{"compound": "Sc2Pd4TaSi", "space_group": "Amm2", "method": "ML-DFT (r2SCAN)", "longitudinal sound speed [km/s]": 5.0}
{"compound": "CuZnPt", "space_group": "F-43m", "method": "ML-DFT (r2SCAN)", "longitudinal sound speed [km/s]": 4.2}
{"compound": "Ca3Pt3Si", "space_group": "C2/m", "method": "ML-DFT (r2SCAN)", "longitudinal sound speed [km/s]": 3.9}
{"compound": "CaPd2F6", "space_group": "C2/c, #15", "method": "ML-DFT (r2SCAN)", "longitudinal sound speed [km/s]": 3.8}
{"compound": "La6Ru2Ga", "space_group": "C2/m, #12", "method": "ML-DFT (r2SCAN)", "longitudinal sound speed [km/s]": 3.0}
{"compound": "LaMo2O6", "space_group": "C2/m, #12", "method": "ML-r²SCAN+U", "longitudinal sound speed [km/s]": 6.0}
{"compound": "Y8Sc5Ag7Ir14", "space_group": "P63/mmc, #194", "method": "ML-DFT (r2SCAN)", "longitudinal sound speed [km/s]": 4.3}
{"compound": "Ni2Sb", "space_group": "Pnma", "method": "ML-DFT (r2SCAN)", "longitudinal sound speed [km/s]": 4.7}
{"compound": "Cr5Te6Se2", "space_group": "C2/m", "method": "ML-DFT (r2SCAN)", "longitudinal sound speed [km/s]": 3.6}
{"compound": "RhZnP", "space_group": "Pnma, #62", "method": "ML-DFT (r2SCAN)", "longitudinal sound speed [km/s]": 5.4}
{"compound": "Si26H22Mg3Cl8O10", "space_group": "P-1, #2", "method": "ML-r²SCAN+rVV10", "longitudinal sound speed [km/s]": 4.1}
{"compound": "Ba2Cu3AlAs4", "space_group": "P-4m2", "method": "ML-DFT (r2SCAN)", "longitudinal sound speed [km/s]": 4.4}
{"compound": "Zn10Bi6Pb4Au5", "space_group": "C2/m", "method": "ML-r²SCAN+rVV10", "longitudinal sound speed [km/s]": 2.9}
{"compound": "BaAl2Ge", "space_group": "Amm2, #38", "method": "ML-DFT (r2SCAN)", "longitudinal sound speed [km/s]": 4.6}
{"compound": "C12H20ZnN12K2O18", "space_group": "P-1", "method": "ML-r²SCAN+rVV10", "longitudinal sound speed [km/s]": 4.6}
{"compound": "V4Mo3Tc", "space_group": "Pmmm, #47", "method": "ML-DFT (r2SCAN)", "longitudinal sound speed [km/s]": 6.4}
{"compound": "TaCu3S4", "space_group": "P-43m, #215", "method": "ML-DFT (r2SCAN)", "longitudinal sound speed [km/s]": 3.9}
{"compound": "SrSc3MnC3", "space_group": "P4/nmm", "method": "ML-r²SCAN+rVV10", "longitudinal sound speed [km/s]": 6.4}
{"compound": "MgAl4S7", "space_group": "P-3m1, #164", "method": "ML-r²SCAN+rVV10", "longitudinal sound speed [km/s]": 5.1}
{"compound": "CaTaAl6", "space_group": "P4/mmm, #123", "method": "ML-DFT (r2SCAN)", "longitudinal sound speed [km/s]": 6.2}
{"compound": "La2Fe2Sn8B4Rh5", "space_group": "F-43m, #216", "method": "ML-DFT (r2SCAN)", "longitudinal sound speed [km/s]": 4.9}
{"compound": "Ca3AuZn", "space_group": "C2/m", "method": "ML-DFT (r2SCAN)", "longitudinal sound speed [km/s]": 3.3}
{"compound": "La5OZn4", "space_group": "P4/mmm, #123", "method": "ML-DFT (r2SCAN)", "longitudinal sound speed [km/s]": 3.8}
{"compound": "Mn4AlB4", "space_group": "Immm, #71", "method": "ML-DFT (r2SCAN)", "longitudinal sound speed [km/s]": 8.2}
{"compound": "In5Al2", "space_group": "R-3m, #166", "method": "ML-DFT (r2SCAN)", "longitudinal sound speed [km/s]": 3.1}
{"compound": "BaSr4Pa5O15", "space_group": "P4/mmm", "method": "ML-r²SCAN+U", "longitudinal sound speed [km/s]": 5.3}
{"compound": "NiPtAs2", "space_group": "P-3m1, #164", "method": "ML-DFT (r2SCAN)", "longitudinal sound speed [km/s]": 4.5}
{"compound": "CuKAsO4", "space_group": "P-4m2, #115", "method": "ML-DFT (r2SCAN)", "longitudinal sound speed [km/s]": 4.8}
{"compound": "Y6Ge2TeS3", "space_group": "C2/m, #12", "method": "ML-r²SCAN+rVV10", "longitudinal sound speed [km/s]": 5.3}
{"compound": "SePd7", "space_group": "Fm-3m, #225", "method": "ML-DFT (r2SCAN)", "longitudinal sound speed [km/s]": 4.3}
{"compound": "BaSr10Ge2P8", "space_group": "R-3m, #166", "method": "ML-r²SCAN+rVV10", "longitudinal sound speed [km/s]": 4.6}
{"compound": "ZrPd5Sb", "space_group": "P4/mmm", "method": "ML-DFT (r2SCAN)", "longitudinal sound speed [km/s]": 4.6}